These notes report only estimates from a machine-learned model of what the named methods would give, not calculations or measurements. Some random noise has been added.

Method: ML-r2SCAN; property: interface segregation energy; structure: the Sc interstitial at the Si(110) face beneath a layer of Cd (hcp) (remark: an idealized interface); value: -1.8 eV.
With ML-r2SCAN, the segregation energy (dopant energy at the best interface site minus that inside the semiconductor) for Sn occupying one Si site at the buried interface of Cr3Si (A15)-covered Si(110) (remark: an idealized interface) is -0.2 eV.
Within the ML-HSE06 approximation, the pairing energy (isolated neutral defects minus neutral pair, positive if bound) for an extra Ti atom between lattice sites and O at an interstitial site on neighbouring sites in HfSiO4 takes the value 5.50 eV.
Using ML-r2SCAN, we find that the impurity-modified work of separation for the RuAl(110)/spinel-type MgAl2O4(001) stack with an amount of F equivalent to 0.55 ML between the layers (remark: not checked against measurements) is 0.38 J/m².
Within ML-r2SCAN, the work of separation (relaxed, with the impurity staying on whichever surface gives the lower energy) for Ag(111) on VN(001) (rock salt structure) with a sheet density of 1.3e15 O atoms per cm² where the two meet (remark: not checked against measurements) comes to 0.78 J/m².
Q: What is the ML-r2SCAN+rVV10 separation energy per unit area (after relaxation, impurity kept on the side that minimizes the energy) for Au(001) bonded to MoB2(10-14) (rhombohedral MoB2 structure) with 1 ML of C in between (remark: this method has passed no lab check, and failed one on pairs that react)? A: 1.16 J/m².
The ML-HSE06 result for the pair stabilization energy (energy saved by combining two neutral defects into a neutral complex) of Ge (Fd-3m) with the F interstitial sitting right next to the Sr-on-Ge substitution is about 1.91 eV.
Result for LiNbO3(11-20) (lithium niobate structure) covered first with 7.3 atoms of O per square nanometre and then with Pb(001) (remark: this method failed a lab check: a work of adhesion's change between two substrates), ML-r2SCAN+rVV10 level, work of separation (relaxed, with the impurity staying on whichever surface gives the lower energy): 0.5 J/m².
Our ML-HSE06 estimate of the binding energy (cost of moving the two defects far apart, all species neutral) for the nearest-neighbour pair of interstitial C and P at a site normally held by B in cubic BN is about 2.4 eV.
Q: What is the ML-HSE06 binding energy for β-Si3N4 with an empty N lattice site sitting right next to substitutional Ti on the Si site (remark: all defects neutral)? A: 1.5 eV.
[ML-HSE06] The pair dissociation energy (energy needed to split the neutral pair into isolated neutral defects) for the 1NN complex of an extra Ru atom between lattice sites with an interstitial N atom in orthorhombic Si2N2O is 4.38 eV.
For molybdenum disilicide-type WSi2(001) coated with Ag(001), with S at a dose of 1.4e15 cm^-2 at the boundary (remark: this method has passed no lab check, and failed one on pairs that react), the relaxed separation energy per unit area at the ML-r2SCAN+rVV10 level of theory is 1.1 J/m².
The ML-HSE06 data give the binding energy (energy released when two neutral defects form a neutral pair) for As on the Si sublattice directly beside Cu on a host lattice site in Si as 1.7 eV.
